# Neural-network predictions for known or invented materials (not calculations)

With an ML model of the study of a defect (r2SCAN+rVV10, against HSE06's band edges), we obtain for C replacing As (CAs) in monoclinic Ga2Sr3As4 (C2/c, no. 15) (remark: further charges may be stable) a defect formation energy (DFE) with E_F at the center of the band gap, under defect-favoring growth conditions of 2.3 eV.
With ML-r2SCAN with HSE06 band edges, we obtain for Cr replacing Ti (CrTi) in monoclinic Ti3Ca2O8 (C2/m, no. 12) (in the growth that favours it most) (remark: further charges may be stable) a formation energy with the Fermi level at midgap of 0.4 eV.
With ML-r2SCAN with HSE06 band edges, we obtain for B replacing As (BAs) in monoclinic W2LaAsO9 (C2/c, no. 15) (in the growth that favours it most) (remark: further charges may be stable) a formation energy with the Fermi level at midgap of 1.9 eV.
Calculations on F on O's site in Y2MoO6 (Pca21) (in the growth that favours it most) with ML-r2SCAN with HSE06 band edges (remark: further charges may be stable) yield a formation energy with the Fermi level at midgap of -0.8 eV.